Neither calculated nor measured, every value below is a machine-learned model's estimate of what the named method would find. Some random noise has been added.

Going by ML-predicted HSE06, the binding energy (positive if they attract) (between neutral defects) for the C–Cu complex (C_Ti–Cu_Ti) in anatase titanium(IV) oxide (I41/amd) should be 0.5 eV.
With ML-predicted HSE06, the pairing energy (> 0 is attractive) for neutral defects for a pair made of a fluorine interstitial defect and a lithium interstitial defect in sinoite (disilicon dinitride oxide) is 4.6 eV.
Note that the ML-predicted HSE06 pair binding energy (neutral pair from neutral constituents, positive = bound) for a complex of the W interstitial and a Sb-on-Al substitution in rhombohedral LaAlO3 (R-3c, #167) is 0.7 eV.
Method: ML-predicted HSE06; property: binding energy of the complex (neutral defects, isolated defects minus complex); structure: Sr on Zr's site next to interstitial Ti in ZrSiO4 (I41/amd); value: 7.6 eV.
ML-predicted HSE06 predicts the binding energy for neutral pair from neutral constituents (> 0 is attractive) for Sc_i-Co_i in ceria (ceric oxide) (Fm-3m) to be 1.0 eV.
